Estimates, from a fitted model

For each compound: ML-estimated mean atomic volume [Å³]; ML-estimated modulus of rigidity [GPa]
C2/c Co5As4H10O20 10.22 30
BaGa2Rh2 20.9 31
BaH6CN2O3 10.40 11
O6PRbS 14.39 18
lanthanum chromium phosphide (LaCrP3) 18.23 56
InNY3 22.0 69
B4Ba2Cu2O15Ta2 12.35 43
RbTlCl4 31.8 4.7
C6InK3N6 22.9 3.6
I4/mmm Sr2.96Ca0.04TiFeO6.76 13.05 72
C7H4.8F0.2N 10.13 5.7
CaSiRh 19.14 43
In6CuGe2O9 14.14 49
Ca2.99Mg0.01Ga1.92Al0.08Si3O12 10.74 90
rubidium oxide (Rb5O3) 25.5 9
strontium cobalt hydride (SrCoH3) 10.67 45
GeC28Cl31 20.0 4.5
potassium platinum silicide (K2PtSi2) 26.9 18
AgKO11P2V2 13.24 31
H8PtC2Br2N3O4 12.20 7.7
Ir3O13Rb3Si2 14.64 39
ErP5O14 13.15 32
CsTaSe2O9 16.86 19
Cu4F10K4O 14.16 24